orthorhombic ordered LiInTe$_{1.5}$S$_{0.5}$ (space group No. 17), 300 K; ML-r2SCAN; isotopically pure lattice thermal conductivity 3.4 W/(m K)
orthorhombic In$_3$GaNi$_2$MoO$_{11}$ (space group No. 40); ML-r2SCAN; hole mass 4.9 m_e
TlCl(110) deposited on PdP$_2$O$_6$(010); ML-r²SCAN+rVV10 with HSE06 band edges; valence offset (film less substrate) 2.04 eV
AlFeMo2 (space group P63/mmc), Al and Mo on each other's sites, charge: 0; ML-r2SCAN; energy to exchange two nearby atoms 0.73 eV
(NH4)2ThW6(Se2)6Se2Cl14 (space group R-3); ML-HSE06+D3; predicted band gap 2.16 eV
MgO(100) deposited on InGaN$_2$(010) [wurtzite (10-10)]; ML-r²SCAN+rVV10 with HSE06 band edges; valence offset (film less substrate) -1.50 eV
a-B–La–Hf–O (28.6 at.% B, 6.3 at.% La, 4.3 at.% Hf and 60.9 at.% O); ML-r2SCAN (remark: a learned potential made the glass); static dielectric constant 8.6
tetragonal Zn$_2$SiTe$_4$ (space group No. 82); ML-r²SCAN+rVV10; mean electron effective mass 0.43 electron masses
hexagonal BeCd$_7$Ge$_8$P$_{16}$ (space group No. 194), (10$\bar{1}$2)-oriented surface; ML-RPBE; adsorption energy of H by RPBE -0.38 eV
CdGaO(BO3) (space group Ccc2), (010) surface, from the bulk band edges; ML-r2SCAN; ionization potential 7.72 eV
tetragonal La$_4$Ag (space group No. 139), (001)-oriented surface; ML-PBEsol; surface energy 0.77 J/m²
rhombohedral SnSe (space group No. 160), v$_\text{Se}^{×}$ center, under selenium-rich conditions; ML-r²SCAN+D4; formation energy 2.34 eV